Calculated results with some random noise added

Within approximate HSE06, the Ge–O complex (Ge(Si)–Oᵢ) in alpha-quartz silica is found to have an E_bind (EF at the CBM, > 0 is attractive) of -0.16 eV.
The La–vacancy pair moving on the In sublattice in In₂O₃ (indium oxide) (Ia3̄) (bixbyite, charge state -3) was studied in approximate r2SCAN, where its ΔEm for 3D migration equals 2.47 eV.
Within approximate HSE06, Mgᵢ diffusion in SiC (silicon carbide) (P6₃mc) (4H, charge state +2) is found to have a (0 0 1) in-plane migration barrier of 2.32 eV.
Within approximate HSE06, Se on P's site next to a vacancy of In in zinc-blende InP (F-43m) (remark: Se_P–v_In can rearrange into a lower defect; v_In can rearrange into a lower defect) is found to have an E_bind (EF at midgap, > 0 is attractive) of 1.19 eV.